Estimated by a model fitted to DFT

Fd-3m Ca2Ta2O7(110) on Fddd Sc2S3(001)
functional: ML-estimated r²SCAN+rVV10
work per unit area to separate the interface into two free surfaces: 0.8 J/m²

CoSi2(111) [Fm-3m] grown on Dy(0001) [P6_3/mmc]
functional: ML-estimated r²SCAN+rVV10
work per unit area to separate the interface into two free surfaces: 3.9 J/m²